Machine-learning estimates, not calculations

Formula  Method  Remark  Result
LiZn(111) [Fd3̄m] on Nb₃Ge(111) [Pm3̄n]  ML-estimated r2SCAN+rVV10  -  separation work 2.76 J/m^2
ZrGeTe₄(010) [Cmc2₁] on GaAs(110) [F4̄3m]  ML-estimated r2SCAN+rVV10  -  separation work 0.33 J/m^2
P4/mmm TlAlF4(001) on Fd-3m La2Sn2O7(100)  ML-estimated r2SCAN+rVV10  -  separation work 1.34 J/m^2
P63/mcm Zr5Al3C(10-10) on I4/mmm In(101)  ML-estimated r2SCAN+rVV10  -  separation work 2.17 J/m^2
NbB(111) [Cmcm] on SrSe(100) [Fm3̄m]  ML-estimated r2SCAN+rVV10  this method failed a lab check: work of separation  separation work 1.16 J/m^2
PdHg(101) [P4/mmm] on Mo₂GaC(101̄2) [P6₃/mmc]  ML-estimated r2SCAN+rVV10  -  separation work 2.27 J/m^2
Nb₃Ge(111) [Pm3̄n] on Ti₃Se₄(101̄0) [P6₃/m]  ML-estimated r2SCAN+rVV10  -  separation work 2.11 J/m^2
PdCoO₂(0001) [R3̄m] on Ge(110) [Fd3̄m]  ML-estimated r2SCAN+rVV10  this method failed a lab check: work of separation  separation work 3.99 J/m^2
CuI(101̄0) [P6₃mc] on Y₂Ti₂O₇(100) [Fd3̄m]  ML-estimated r2SCAN+rVV10  -  separation work 0.56 J/m^2
Fm-3m Ac(111) on R-3c AlF3(01-12)  ML-estimated r2SCAN+rVV10  this method failed a lab check: work of separation  separation work 1.01 J/m^2
P63/mmc MoS2(0001) on P3121 GaPO4(10-10)  ML-estimated r2SCAN+rVV10  -  separation work 0.21 J/m^2
BaSnO₃(100) [Pm3̄m] on CaH₂(011) [Pnma]  ML-estimated r2SCAN+rVV10  -  separation work 1.49 J/m^2
CuZn(110)/tetragonal zirconia-type HfO₂(001)  ML-estimated r2SCAN+rVV10  this method failed a lab check: a work of adhesion's change between two substrates  ideal work of separation (W_sep) 0.88 J/m^2
R-3m PtCoO2(0001) on R-3m Ba3As2O8(0001)  ML-estimated r2SCAN+rVV10  this method failed a lab check: work of separation  separation work 1.3 J/m^2
YbPd(110) [Pm3̄m] on CuAl(001) [C2/m]  ML-estimated r2SCAN+rVV10  -  separation work 2.44 J/m^2
VN(100) [Fm3̄m] on TaO₂(100) [P4₂/mnm]  ML-estimated r2SCAN+rVV10  -  separation work 1.8 J/m^2
P4/mmm BaNb4O6(001) on I4/mcm CuAl2(110)  ML-estimated r2SCAN+rVV10  -  separation work 1.3 J/m^2
P42/mnm RuO2(110) on I41md TaAs(001)  ML-estimated r2SCAN+rVV10  -  separation work 4.17 J/m^2
Ca₃WO₆(010) [P2₁/c] on CuBr(110) [F4̄3m]  ML-estimated r2SCAN+rVV10  -  separation work 0.89 J/m^2
Mo(110)/Al-terminated Ti₂AlC(0001)  ML-estimated r2SCAN+rVV10  this method has passed no lab check, and failed one on pairs that react  ideal work of separation (W_sep) 4.54 J/m^2
PtS(112) [P4₂/mmc] on Te₂O₅(100) [P2₁]  ML-estimated r2SCAN+rVV10  -  separation work 1.45 J/m^2
FePt(001) [P4/mmm] on BeO(0001)B [P6₃mc]  ML-estimated r2SCAN+rVV10  this method failed a lab check: work of separation  separation work 1.62 J/m^2
Cmcm ZrSi(010) on Pnma IrGe(011)  ML-estimated r2SCAN+rVV10  -  separation work 2.67 J/m^2
CdZnTe₂(112) [P4̄m2] [zincblende (110)] on PbSe(110) [Fm3̄m]  ML-estimated r2SCAN+rVV10  -  separation work 0.73 J/m^2